Estimated by a model fitted to DFT

| Compound | Symmetry | Case | Method | Remark | Result |
|---|---|---|---|---|---|
| zinc oxide | - | Si diffusing interstitially, neutral charge state | surrogate DFT (r2SCAN) | - | migration barrier 0.94 eV |
| CuAu-type In$_{0.5}$Ga$_{0.5}$As | - | Si-Zn pair ($\mathrm{Si_{Ga}}$–$\mathrm{Zn_{In}}$), alloy with ordered site occupancy | ML-predicted hybrid DFT (HSE06) | - | binding energy ($\mathrm{Si_{Ga}}$[+] + $\mathrm{Zn_{In}}$[-] -> ($\mathrm{Si_{Ga}}$–$\mathrm{Zn_{In}}$)[0], energy released on pairing) 0.29 eV |
| corundum (alumina) | - | C-P pair ($\mathrm{C_{Al}}$–$\mathrm{P_{Al}}$) | ML-predicted hybrid DFT (HSE06) | shallow levels aren't counted | E$_{CBM}$ - E(3-/5-) 1.4 eV |
| rutile GeO2 | P42/mnm | Sn on Ge's site next to Zr on Ge's site | ML-hybrid DFT (HSE06) | - | binding energy ($\mathrm{Sn_{Ge}}$[0] + $\mathrm{Zr_{Ge}}$[0] -> ($\mathrm{Sn_{Ge}}$–$\mathrm{Zr_{Ge}}$)[0], energy released on pairing) -0.01 eV |
| ordered Hf$_{0.5}$Zr$_{0.5}$O$_{2}$ | Pc, No. 7 | Cu-F pair ($\mathrm{Cu_{Zr}}$–$\mathrm{F_{i}}$), alloy with ordered site occupancy | ML-hybrid DFT (HSE06) | shallow levels aren't counted | E(0/-) - E$_{VBM}$ 1.02 eV |
| c-boron nitride | - | In-Li pair ($\mathrm{In_{B}}$–$\mathrm{Li_{B}}$) | ML-hybrid DFT (HSE06) | - | binding energy (Fermi energy at the valence band edge, energy released on pairing) 1.03 eV |
| hexagonal lanthanum oxide | P$\bar{3}$m1, No. 164 | Sc-Li pair ($\mathrm{Sc_{La}}$–$\mathrm{Li_{i}}$) | ML-predicted hybrid DFT (HSE06) | - | binding energy ($\mathrm{Sc_{La}}$[0] + $\mathrm{Li_{i}}$[+] -> ($\mathrm{Sc_{La}}$–$\mathrm{Li_{i}}$)[+], energy released on pairing) 0.39 eV |
| zircon (ZrSiO$_{4}$) | - | Cl-Sc pair ($\mathrm{Cl_{O}}$–$\mathrm{Sc_{Zr}}$) | ML-predicted hybrid DFT (HSE06) | shallow levels aren't counted | E(2+/+) - E$_{VBM}$ 0.02 eV |
| zinc blende Si$_{0.5}$Ge$_{0.5}$ | - | B-Pd pair ($\mathrm{B_{Ge}}$–$\mathrm{Pd_{Ge}}$), alloy with ordered site occupancy | ML-hybrid DFT (HSE06) | shallow levels aren't counted | E(0/-) - E$_{VBM}$ 0.31 eV |
| monoclinic HfO2 | P21/c | N on O's site next to interstitial N | surrogate hybrid DFT (HSE06) | shallow levels aren't counted | E(6+/4+) - E$_{VBM}$ 0.53 eV |
| zirconia | P2$_{1}$/c, No. 14 | vacancy-mediated Mn diffusion on the Zr sublattice, monoclinic, 3- charge state | ML-estimated DFT (r2SCAN) | - | migration barrier 2.76 eV |
| gallium phosphide | - | vacancy-mediated Na diffusion on the Ga sublattice, 5- charge state | ML-predicted DFT (r2SCAN) | - | migration barrier 2.12 eV |
| IGZO | P2/m, No. 10 | Fe-vacancy pair ($\mathrm{Fe_{In}}$–$\mathrm{V_{O}}$), alloy with ordered site occupancy | estimated hybrid DFT (HSE06) | shallow levels aren't counted | E(+/-) - E$_{VBM}$ 2.98 eV |
| anatase titanium dioxide | - | Ga-Li pair ($\mathrm{Ga_{Ti}}$–$\mathrm{Li_{Ti}}$) | estimated hybrid DFT (HSE06) | - | binding energy (neutral defects, energy released on pairing) 0.89 eV |
| β-gallium oxide | C2/m, No. 12 | C-N pair ($\mathrm{C_{Ga}}$–$\mathrm{N_{O}}$) | ML-hybrid DFT (HSE06) | - | binding energy ($\mathrm{C_{Ga}}$[+] + $\mathrm{N_{O}}$[-] -> ($\mathrm{C_{Ga}}$–$\mathrm{N_{O}}$)[0], energy released on pairing) 1.39 eV |
| gallium antimonide | - | N-Re pair ($\mathrm{N_{Sb}}$–$\mathrm{Re_{Ga}}$) | ML-predicted hybrid DFT (HSE06) | - | binding energy (neutral defects, energy released on pairing) 0.39 eV |